# Estimates from a network trained on simulations for possibly hypothetical materials

With ML-DFT-r2SCAN, we obtain for tetragonal InCu2Ti2 in P4/mbm, no. 127 an unscreened Drude plasma energy of 2.44 eV.
With ML-DFT-r2SCAN, we obtain for Y12Pd5Mo in Immm an unscreened Drude plasma energy of 1.74 eV.
Calculations on orthorhombic Ca3Rh2Cr in Pmc21, no. 26 with ML-DFT-r2SCAN yield an unscreened Drude plasma energy of 2.04 eV.
With ML-DFT-r2SCAN, we obtain for tetragonal Mo4Ta3Hf9C13 in I4/m, no. 87 an unscreened Drude plasma energy of 3.07 eV.
Calculations on Nb4NiPt3 in P-1 with ML-DFT-r2SCAN yield an unscreened Drude plasma energy of 5.13 eV.
With ML-DFT-r2SCAN, we obtain for hexagonal AuRhNi6Ta2 in P63/mmc, no. 194 an unscreened Drude plasma energy of 2.48 eV.
Calculations on triclinic IrSrBa in P1, no. 1 with ML-DFT-r2SCAN yield an unscreened Drude plasma energy of 1.86 eV.
With ML-DFT-r2SCAN, we obtain for cubic SnPdNi2 in Fm-3m, no. 225 an unscreened Drude plasma energy of 6.41 eV.
With ML-DFT-r2SCAN, we obtain for orthorhombic AlNbTa28Hf2 in Cmmm, no. 65 an unscreened Drude plasma energy of 5.23 eV.
With ML-DFT-r2SCAN, we obtain for Mg5Au2Zn in Pbam an unscreened Drude plasma energy of 6.27 eV.
With ML-DFT-r2SCAN, we obtain for rhombohedral GaSc4Si4Ge in R-3, no. 148 an unscreened Drude plasma energy of 3.31 eV.
Calculations on hexagonal La2P2Se in P63/mmc, no. 194 with ML-r²SCAN+rVV10 yield an unscreened Drude plasma energy of 2.18 eV.
Calculations on monoclinic W2Mg3Sn in C2/m, no. 12 with ML-DFT-r2SCAN yield an unscreened Drude plasma energy of 2.79 eV.
Calculations on hexagonal IrNiAs in P-62m, no. 189 with ML-DFT-r2SCAN yield an unscreened Drude plasma energy of 2.98 eV.
With ML-DFT-r2SCAN, we obtain for MgNiIrIn in F-43m an unscreened Drude plasma energy of 5.19 eV.
With ML-DFT-r2SCAN, we obtain for trigonal RuMnIrGe in P3, no. 143 an unscreened Drude plasma energy of 2.61 eV.